Throughout this document, values are a machine-learned model's estimates of what the named functional would produce, not calculations or measurements. Some random noise has been added.

Estimated HSE06 predicts the neutral-state binding energy for one Cu atom in an interstitial position adjacent to interstitial Pt in silicon to be 0.7 eV.
System: the O interstitial attached to the vacancy-dopant cluster Ge3V in Si; functional: estimated HSE06; neutral-interstitial binding energy: 1.9 eV.
The estimated HSE06 prediction for the neutral-pair binding energy (positive when the pair is more stable than its separate neutral parts) of S substituting for Ge paired with S on a host lattice site at nearest-neighbour distance in Ge (Fd-3m) is 2.02 eV.
If estimated HSE06 is used for a vacancy decorated with one C on adjacent substitutional sites in silicon after capturing an extra vanadium atom between lattice sites, the resulting capture energy (drop in energy on adding one neutral interstitial to the neutral cluster) is 4.3 eV.
As for the nearest-neighbour configuration of a single Br atom replacing Ge and a single Na interstitial in SiGe, ordered as zinc blende (the real alloy is random), the neutral-pair binding energy (positive when the pair is more stable than its separate neutral parts) with estimated HSE06 comes out at about 1.51 eV.
Estimated HSE06 binding energy (energy released when two neutral defects form a neutral pair) for the first-neighbour pair formed by a single Au interstitial and Zr on the Ge sublattice in SiGe, ordered as zinc blende (the real alloy is random): 3.07 eV.
In estimated HSE06, the pair dissociation energy (energy needed to split the neutral pair into isolated neutral defects) associated with an extra F atom between lattice sites and vanadium on the Si sublattice side by side in SiGe, ordered as zinc blende (the real alloy is random) is 2.19 eV.
The predicted pair binding strength (energy by which the neutral pair lies below its separate neutral constituents) for one Pt atom in an interstitial position directly beside the Cu_i defect in Si, using estimated HSE06, is about 1.1 eV.
Estimated HSE06 binding energy (cost of moving the two defects far apart, all species neutral) for the Zr_Si substitutional defect as a nearest neighbour of a monovacancy in Si: 3.2 eV.
Question: For interstitial B attached to a single C3V defect in silicon, what is the attachment energy (one extra neutral interstitial joining a neutral cluster, positive if bound) in estimated HSE06? Answer: 4.2 eV.
The estimated HSE06 number for the capture energy (drop in energy on adding one neutral interstitial to the neutral cluster) of a single Pd interstitial bound to a monovacancy with two Ga substituted in its first shell in germanium is about 3.0 eV.
Based on estimated HSE06, the trap binding energy (last interstitial only, all species neutral, positive if trapped) for interstitial Sc trapped by the vacancy-dopant cluster Al3V in silicon is estimated at 1.8 eV.
The estimated HSE06 prediction for the trap binding energy (last interstitial only, all species neutral, positive if trapped) of the Sc interstitial added to the vacancy-dopant cluster B3V in Si is about 4.2 eV.
System: a complex of the In_Si substitutional defect and interstitial F at nearest-neighbour separation in SiGe, ordered as zinc blende (the real alloy is random); functional: estimated HSE06; complex binding energy (sum of the two neutral formation energies minus that of the neutral pair): about 0.9 eV.
Here the vacancy-dopant cluster binding energy (amount by which the neutral cluster lies below all its isolated neutral parts) for the dopant-decorated vacancy AlIn2V in germanium is given by estimated HSE06 as 2.60 eV.
Note that the estimated HSE06 stepwise interstitial binding energy for the vacancy-dopant cluster S4V in germanium with one Cr atom in an interstitial position attached (remark: all defects neutral) is 1.70 eV.
Method: estimated HSE06; property: pairwise binding energy; structure: SiGe, ordered as zinc blende (the real alloy is random) with Ag occupying one Si site sitting right next to Ga at a site normally held by Ge (remark: all defects neutral); value: 0.48 eV.
We report the estimated HSE06 neutral-pair binding energy for an interstitial Fe atom in the first coordination shell of a single Fe interstitial in Ge (Fd-3m) as 1.50 eV.
